Estimated by a model fitted to DFT

ZnS (F-43m), Ru migration by the interstitial mechanism, zinc-blende, charge +1; ML-r2SCAN; migration enthalpy: 0.64 eV
Ge (Fd-3m), 0 state of Cd substituting Ge and migrating via a Ge vacancy, diamond-cubic; ML-predicted r2SCAN; diffusion barrier: 1.26 eV
LaAlO3 (R-3c), interstitial Co diffusion, rhombohedral, charge +2; estimated r2SCAN; rate-limiting migration barrier: 2.19 eV
Al2O3, Sr substituting Al and migrating via a Al vacancy, q = -4, corundum; ML-estimated r2SCAN; rate-limiting migration barrier: 2.85 eV